{"formula": "BaCoF4", "sg": "Cc", "xc": "ML-r2SCAN+U", "maximum spin moment within an atomic sphere [μB]": 2.64}
{"formula": "Sr2Mn3FeP8O28", "sg": "C222", "xc": "ML-r2SCAN+U", "maximum spin moment within an atomic sphere [μB]": 4.04}